Surrogate-model predictions

## α-quartz silicon dioxide, interstitial Cu next to interstitial Na (Cu_{i}–Na_{i})
ML-predicted HSE06 hybrid DFT results
remark: shallow levels aren't counted
trap level E_t − E_v (2+/0): 4.46 eV

## θ-aluminum oxide (C2/m), substitutional Hf on the Al site next to substitutional Y on the Al site (Hf_{Al}–Y_{Al})
surrogate HSE06 hybrid DFT results
remark: shallow levels aren't counted
trap level E_t − E_v (1+/0): 5.42 eV